Surrogate-model predictions.

compound; method; remark; barrier height for electrons going from the first layer to the second layer [eV]
GaSb/CdTe on ZnTe(001); ML-HSE06 + SOC; this method failed a lab check; 0.04
junction between Al₀.₃₇₅In₀.₆₂₅P and In₀.₁₂₅Al₀.₈₇₅As₀.₈₁₂₅Sb₀.₁₈₇₅, (001) orientation, at the in-plane lattice constant of InP; ML-HSE06 + SOC; this method failed a lab check; 0.04
Zn0.375Cd0.625Se/AlP0.125Sb0.875 on GaSb(001); ML-HSE06 + SOC; this method failed a lab check; 0.98
junction between Ga₀.₈₇₅In₀.₁₂₅As and Al₀.₂₅Ga₀.₇₅As₀.₈₇₅P₀.₁₂₅, (001) orientation, at the in-plane lattice constant of GaAs; ML-HSE06 + SOC; this method failed a lab check; 0.39
junction between Zn₀.₈₇₅Mg₀.₁₂₅Se₀.₆₈₇₅Te₀.₃₁₂₅ and Al₀.₅₆₂₅In₀.₄₃₇₅As, (110) orientation, at the in-plane lattice constant of GaSb; ML-HSE06 + SOC; this method failed a lab check; -0.16
junction between In₀.₁₈₇₅Al₀.₈₁₂₅As₀.₆₂₅Sb₀.₃₇₅ and Mg₀.₈₁₂₅Hg₀.₁₈₇₅Se, (110) orientation, at the in-plane lattice constant of GaSb; ML-HSE06 + SOC; this method failed a lab check; -0.49
junction between Ga₀.₃₁₂₅Al₀.₆₈₇₅As and Ga₀.₈₁₂₅Al₀.₁₈₇₅As, (001) orientation, at the in-plane lattice constant of GaAs₀.₉₃₇₅P₀.₀₆₂₅; ML-HSE06 + SOC; this method failed a lab check; -0.10
junction between In₀.₇₅Al₀.₂₅As₀.₇₅Sb₀.₂₅ and Ga₀.₃₁₂₅Al₀.₆₈₇₅As, (001) orientation, at the in-plane lattice constant of InP; ML-HSE06 + SOC; this method failed a lab check; 0.49
junction between In₀.₁₈₇₅Al₀.₆₈₇₅Ga₀.₁₂₅As₀.₃₁₂₅P₀.₆₈₇₅ and In₀.₄₃₇₅Al₀.₄₃₇₅Ga₀.₁₂₅As₀.₃₁₂₅P₀.₆₈₇₅, (110) orientation, at the in-plane lattice constant of InP; ML-HSE06 + SOC; this method failed a lab check; 0.04
In0.0625Al0.6875Ga0.25N/Cd0.1875Zn0.8125O on AlN(0001); ML-HSE06 + SOC; this method failed a lab check; -1.41
junction between CdTe₀.₂₅S₀.₇₅ and Al₀.₈₁₂₅Ga₀.₁₈₇₅As₀.₂₅Sb₀.₇₅, (001) orientation, at the in-plane lattice constant of GaAs; ML-HSE06 + SOC; this method failed a lab check; 0.68
junction between In₀.₃₇₅Ga₀.₆₂₅As₀.₃₇₅Sb₀.₆₂₅ and In₀.₅Al₀.₁₈₇₅Ga₀.₃₁₂₅As₀.₈₁₂₅Sb₀.₁₈₇₅, (001) orientation, at the in-plane lattice constant of InP; ML-HSE06 + SOC; this method failed a lab check; -0.17
junction between ZnTe and InP₀.₂₅As₀.₇₅, (110) orientation, at the in-plane lattice constant of InP; ML-HSE06 + SOC; this method failed a lab check; -1.36
junction between InP₀.₃₁₂₅As₀.₆₈₇₅ and Ge₀.₈₇₅Si₀.₁₂₅, (001) orientation, at the in-plane lattice constant of InP; ML-HSE06 + SOC; this method failed a lab check; 0.19
junction between In₀.₃₇₅Al₀.₆₂₅As₀.₈₇₅Sb₀.₁₂₅ and Ga₀.₅₆₂₅Al₀.₄₃₇₅Sb, (001) orientation, at the in-plane lattice constant of AlAs₀.₃₁₂₅P₀.₆₈₇₅; ML-HSE06 + SOC; this method failed a lab check; -0.14
junction between AlAs and In₀.₃₇₅Ga₀.₆₂₅As₀.₅P₀.₅, (110) orientation, at the in-plane lattice constant of GaAs; ML-HSE06 + SOC; this method failed a lab check; -0.12
Si0.71875Ge0.28125/Si0.75Ge0.25 on Si(001); ML-HSE06 + SOC; this method failed a lab check; -0.01
junction between InP₀.₁₈₇₅As₀.₈₁₂₅ and Al₀.₁₈₇₅In₀.₈₁₂₅As, (110) orientation, at the in-plane lattice constant of CdS₀.₇₅Te₀.₂₅; ML-HSE06 + SOC; this method failed a lab check; 0.14
junction between Zn₀.₈₇₅Mg₀.₁₂₅O and Ga₀.₇₅Al₀.₂₅N, (101̄0) orientation, at the in-plane lattice constant of AlN; ML-HSE06 + SOC; this method failed a lab check; 0.54
junction between Al₀.₃₁₂₅In₀.₆₈₇₅P and GaAs, (001) orientation, at the in-plane lattice constant of InP; ML-HSE06 + SOC; this method failed a lab check; -0.49
junction between Ga₀.₆₂₅In₀.₃₇₅Sb and In₀.₀₆₂₅Al₀.₁₈₇₅Ga₀.₇₅Sb, (001) orientation, at the in-plane lattice constant of In₀.₃₇₅Al₀.₆₂₅As; ML-HSE06 + SOC; this method failed a lab check; 0.23
junction between Ge₀.₉₆₈₇₅Si₀.₀₃₁₂₅ and GaSb₀.₂₅As₀.₇₅, (001) orientation, at the in-plane lattice constant of GaAs; ML-HSE06 + SOC; this method failed a lab check; 0.01
junction between In₀.₄₃₇₅Ga₀.₅₆₂₅As₀.₈₇₅P₀.₁₂₅ and Al₀.₅In₀.₅P, (001) orientation, at the in-plane lattice constant of AlAs; ML-HSE06 + SOC; this method failed a lab check; 0.43
junction between GaSb and In₀.₁₂₅Al₀.₈₇₅As₀.₅₆₂₅Sb₀.₄₃₇₅, (001) orientation, at the in-plane lattice constant of In₀.₃₇₅Al₀.₆₂₅As; ML-HSE06 + SOC; this method failed a lab check; -0.04